Estimates for ideal, clean interfaces

Task: estimate the estimated r2SCAN+rVV10 result for a cubic BaNbO₃(100)/fluorite ThO₂(111) stack (remark: this method failed a lab check: work of separation).
Answer: work of separation 1.11 J/m²

Task: estimate the estimated r2SCAN+rVV10 result for the MoC(101̄0)–Fe(110) interface (remark: this method has passed no lab check, and failed one on pairs that react).
Answer: work of separation 5.58 J/m²

Q: What does estimated r2SCAN+rVV10 give for a fcc Cu(111)/cubic CdTe(111)A stack (remark: this method failed a lab check: work of separation)?
A: The work of separation is 1.13 J/m².

Task: estimate the estimated r2SCAN+rVV10 result for a trigonal ZrTe₂(0001)/AlB2-type YSi₂(112̄0) stack.
Answer: work of separation 0.67 J/m²

Q: What does estimated r2SCAN+rVV10 give for a tetragonal CdZnTe₂(100) [zincblende (110)]/monoclinic Ga₂Se₃(010) stack?
A: The work of separation is 0.31 J/m².

Task: estimate the estimated r2SCAN+rVV10 result for I4/mcm CuAl2(110) on P63/mmc Hf(10-10).
Answer: work of separation 3.34 J/m²

Q: What does estimated r2SCAN+rVV10 give for a tetragonal Hf₅Te₄(110)/rhombohedral TlBiS₂(101̄4) stack (remark: this method failed a lab check: work of separation)?
A: The work of separation is 0.87 J/m².

Task: estimate the estimated r2SCAN+rVV10 result for a cubic YIr₂(111)/hexagonal WC(101̄0) stack.
Answer: work of separation 4.04 J/m²

Q: What does estimated r2SCAN+rVV10 give for the LiTaO₃(112̄0)–Os(0001) interface (remark: this method failed a lab check: a work of adhesion's change between two substrates)?
A: The work of separation is 1.6 J/m².

Q: What does estimated r2SCAN+rVV10 give for P6422 TaSi2(0001) on Cmce Ga(111)?
A: The work of separation is 2.38 J/m².

Task: estimate the estimated r2SCAN+rVV10 result for a tetragonal HfH₂(112)/fcc Pt(110) stack.
Answer: work of separation 4.4 J/m²

Q: What does estimated r2SCAN+rVV10 give for a hexagonal CaIn₂P₂(101̄0)/cubic CuBr(110) stack?
A: The work of separation is 0.41 J/m².

Q: What does estimated r2SCAN+rVV10 give for a tetragonal Y₂BiO₂(103)/β-Mo₂N(100) stack?
A: The work of separation is 1.92 J/m².

Q: What does estimated r2SCAN+rVV10 give for a tetragonal PrOCl(001)/tetragonal HgCdTe₂(001) [zincblende (100)] stack?
A: The work of separation is 0.2 J/m².

Q: What does estimated r2SCAN+rVV10 give for a cubic Mo₃Ga(110)/hexagonal Mg(0001) stack?
A: The work of separation is 2.71 J/m².

Task: estimate the estimated r2SCAN+rVV10 result for a rhombohedral Ti₂O₃(011̄2)/monoclinic InGa₃N₄(010) [wurtzite (11-20)] stack (remark: this method failed a lab check: work of separation).
Answer: work of separation 2.67 J/m²